Surrogate-model predictions

[ML-predicted HSE06] monoclinic ZrO2, C at an interstitial site and Ta occupying one Zr site on neighbouring sites: complex binding energy, Ta_Zr(+1) + C_i(+1) → Ta_Zr–C_i(+2) = -0.01 eV
[estimated HSE06] Hf0.5Zr0.5O2 in hafnia's polar orthorhombic form, with Hf and Zr in alternate (001) planes, substitutional Cd on the Hf site in the first coordination shell of Sr substituting for Hf: binding energy (positive if they attract) (Cd_Hf(-2) + Sr_Hf(-2) → Cd_Hf–Sr_Hf(-4)) = -0.5 eV
[estimated HSE06] tetragonal SrTiO3 in I4/mcm, nearest-neighbour configuration of substitutional Ba on the Sr site and La substituting for Sr: charge-conserving binding energy for Ba_Sr(0) + La_Sr(+1) → Ba_Sr–La_Sr(+1) = -0.22 eV
[surrogate HSE06] m-HfO2, Ca on Hf's site next to K on Hf's site: binding energy for Ca_Hf(-2) + K_Hf(-3) → Ca_Hf–K_Hf(-5) = -1 eV
[ML-estimated HSE06] diamond-cubic Ge in Fd-3m, extra N atom between lattice sites in the first coordination shell of Cl on the Ge sublattice: binding energy for Cl_Ge(+2) + N_i(0) → Cl_Ge–N_i(+2) = 1.82 eV
[ML-estimated HSE06] zinc-blende ZnS, Li_i interstitial beside substitutional calcium on the zinc sublattice: reaction energy gain for Ca_Zn(0) + Li_i(+1) → Ca_Zn–Li_i(+1) = 0.18 eV
[ML-estimated HSE06] bixbyite In2O3, complex of substitutional N on the O sublattice and an extra, interstitial Mn atom: binding energy when E_F lies at the host's own trapped hole's level = -3.72 eV
[ML-estimated HSE06] anatase TiO2 in I41/amd, interstitial C next to interstitial C: binding energy of the pair in charge state +4 = 0.73 eV
[ML-predicted HSE06] cubic Y2O3 in Ia-3, nearest-neighbour configuration of W substituting for Y and Hf on the Y sublattice: binding energy (attraction positive) for Hf_Y(0) + W_Y(-2) → Hf_Y–W_Y(-2) = 0.72 eV
[estimated HSE06] zinc-blende GaAs, chlorine substituting for arsenic beside beryllium substituting for gallium: binding energy (positive if they attract) (Fermi level at the conduction band's bottom) = 0.49 eV
[estimated HSE06] rock-salt MgO, extra Ni atom between lattice sites next to Li occupying one Mg site: complex binding energy, Li_Mg(-1) + Ni_i(+1) → Li_Mg–Ni_i(0) = 0.91 eV
[estimated HSE06] silicon, Pt replacing a Si atom paired with an extra, interstitial Mn atom: binding energy (positive if they attract) (Pt_Si(-1) + Mn_i(+1) → Pt_Si–Mn_i(0)) = 1.45 eV
[ML-HSE06] zinc-blende InP, Ga at a P site next to an extra, interstitial Co atom: equilibrium binding energy at the valence band's top = -0.03 eV
[ML-estimated HSE06] cubic diamond (C), P on C's site next to interstitial Ni: E_B (neutral) = 2.02 eV
[ML-predicted HSE06] crystalline InGaZnO4, with Ga and Zn ordered in rows, Si substituting for Ga beside Nb substituting for In: binding energy of the complex formed via Nb_In(+2) + Si_Ga(+1) → Nb_In–Si_Ga(+3) = -0.42 eV
[ML-predicted HSE06] cubic GaP, first-neighbour pair formed by a single La atom replacing Ga and Ba occupying one Ga site: charge-neutral pair binding energy = 0.2 eV
[surrogate HSE06] α-Al2O3 in R-3c, vacant O site paired with an extra, interstitial Fe atom: binding energy (positive if they attract) (Fermi level at the conduction band's bottom) = 2.39 eV
[ML-HSE06] rutile SnO2, La on Sn's site next to interstitial H: binding energy with the Fermi level at the conduction band's bottom = 0.79 eV
[surrogate HSE06] zinc-blende SiGe, Bi on Si's site next to P on Ge's site, an ordered alloy: binding energy in the neutral charge state = 1.07 eV
[ML-estimated HSE06] beta-Ga2O3 in C2/m, Be_Ga-La_Ga complex: binding energy of the pair in charge state -1 = 0.4 eV
[ML-predicted HSE06] wurtzite AlN in P63mc, Li_Al-Sr_Al complex: binding energy of the +1 complex = 1.75 eV
[ML-predicted HSE06] 4H-SiC, complex of Bi at a Si site and N on the Si site: defect-pair binding energy for Bi_Si(+1) + N_Si(0) → Bi_Si–N_Si(+1) = 0.58 eV
[ML-HSE06] orthorhombic Si2N2O, interstitial iron beside arsenic on the nitrogen site: binding energy of the pair in charge state 0 = 0.62 eV
[ML-predicted HSE06] alpha-quartz SiO2, Al at a Si site paired with substitutional Na on the Si sublattice: binding energy for E_F pinned at mid-gap = -0.5 eV